Estimates from a network trained on simulations for materials that may not exist (not first-principles results)

Calculations on AlInCa2Se5 [#36] with ML-r²SCAN+rVV10 yield a vibrational zero-point energy of 28.6 meV/atom.

With ML-r²SCAN+U, we obtain for Co2MgTeO6 [#14] a vibrational zero-point energy of 68.2 meV/atom.

Calculations on Zn2CoTaO6 [R3] with ML-r²SCAN+U yield a vibrational zero-point energy of 67.9 meV/atom.

Calculations on Cu2VGd3O9 [#33] with ML-r²SCAN+U yield a vibrational zero-point energy of 61.2 meV/atom.

With ML-DFT (r2SCAN), we obtain for GaInLa2CaO7 [#63] a vibrational zero-point energy of 55.1 meV/atom.

With ML-DFT (r2SCAN), we obtain for BaSi15Sn13P [#87] a vibrational zero-point energy of 37.7 meV/atom.

With ML-r²SCAN+rVV10, we obtain for La2ZnNiS6 [P21/c] a vibrational zero-point energy of 35.9 meV/atom.

With ML-DFT (r2SCAN), we obtain for Ca2B6AsRhO15 [#14] a vibrational zero-point energy of 109 meV/atom.

With ML-DFT (r2SCAN), we obtain for Sr10(O2)(PO4)6 [P-3] a vibrational zero-point energy of 78 meV/atom.

Calculations on AgCsF2 [#63] with ML-r²SCAN+rVV10 yield a vibrational zero-point energy of 26.0 meV/atom.

With ML-r²SCAN+rVV10, we obtain for BaSrMgP2 [Cmc21] a vibrational zero-point energy of 32.7 meV/atom.

Calculations on V2PdAg2O7 [#15] with ML-DFT (r2SCAN) yield a vibrational zero-point energy of 63.6 meV/atom.

Calculations on Al4N2S3 [#33] with ML-DFT (r2SCAN) yield a vibrational zero-point energy of 72.8 meV/atom.

Calculations on stannite SnBeCu2S4 with ML-DFT (r2SCAN) yield a vibrational zero-point energy of 44.4 meV/atom.

With ML-DFT (r2SCAN), we obtain for Ti3Ge8C3N2 [#221] a vibrational zero-point energy of 53.5 meV/atom.

With ML-DFT (r2SCAN), we obtain for BiHfSe [#129] a vibrational zero-point energy of 21.2 meV/atom.

Calculations on NbCaF6 [#166] with ML-DFT (r2SCAN) yield a vibrational zero-point energy of 44.2 meV/atom.

With ML-DFT (r2SCAN), we obtain for IrLa3Ge3 [#12] a vibrational zero-point energy of 21.9 meV/atom.

Calculations on CoMoP14Ru7Pt14 [#157] with ML-DFT (r2SCAN) yield a vibrational zero-point energy of 40.8 meV/atom.

With ML-r²SCAN+U, we obtain for GaYO3 [#6] a vibrational zero-point energy of 65.5 meV/atom.

Calculations on Al6Ge5 [#167] with ML-DFT (r2SCAN) yield a vibrational zero-point energy of 37.9 meV/atom.

With ML-DFT (r2SCAN), we obtain for PtFr2F6 [#164] a vibrational zero-point energy of 42.8 meV/atom.

With ML-r²SCAN+U, we obtain for SnCrScSO8 [#62] a vibrational zero-point energy of 85 meV/atom.

With ML-r²SCAN+rVV10, we obtain for In2Se [#157] a vibrational zero-point energy of 15.2 meV/atom.